Ba2CS4 (space group Pnma), (011) surface
functional: ML-r2SCAN+rVV10
predicted band gap at the surface: 2.33 eV

Cu2ZnGeSeS3 (space group No. 8), (010) face
functional: ML-r2SCAN meta-GGA
predicted band gap at the surface: 0.66 eV

Na2Au2P2Se6 (space group No. 12), (100) face
functional: ML-r2SCAN+rVV10
predicted band gap at the surface: 1.18 eV

silver(I) selenide (Ag2Se) (space group No. 225), (110) face
functional: ML-r2SCAN+rVV10
predicted band gap at the surface: 0.16 eV

Ni6Y2Al4O15 (space group No. 5), (001) face
functional: ML-r2SCAN meta-GGA
predicted band gap at the surface: 2.08 eV

AgLi3BaB6O12 (space group No. 148), (21-31) face
functional: ML-r2SCAN meta-GGA
predicted band gap at the surface: 3.01 eV

MgCaO2 (space group No. 123), (110) face
functional: ML-r2SCAN+U
predicted band gap at the surface: 3.46 eV

BrO2F (space group No. 19), (001) face
functional: ML-r2SCAN+rVV10
predicted band gap at the surface: 3.31 eV

Ba2RhO5 (space group No. 62), (210) face
functional: ML-r2SCAN+U
predicted band gap at the surface: 0.32 eV

Mg2TeS (space group No. 122), (213) face
functional: ML-r2SCAN+rVV10
predicted band gap at the surface: 3.05 eV

Bi2ScCrS6 (space group No. 14), (10-1) face
functional: ML-r2SCAN meta-GGA
predicted band gap at the surface: 1.07 eV

cesium aluminum chloride (CsAlCl4) (space group No. 62), (001) face
functional: ML-r2SCAN+rVV10
predicted band gap at the surface: 6.09 eV

SrTa2V2O11 (space group No. 166), (10-14) face
functional: ML-r2SCAN meta-GGA
predicted band gap at the surface: 2.40 eV

Sr2Ru2S6 (space group P21/c), (100) surface
functional: ML-r2SCAN meta-GGA
predicted band gap at the surface: 0.45 eV

alpha-PbO2-type magnesium fluoride, (010) face
functional: ML-r2SCAN meta-GGA
predicted band gap at the surface: 7.37 eV

K2CaO(As2O7) (space group No. 14), (110) face
functional: ML-r2SCAN+U
predicted band gap at the surface: 3.13 eV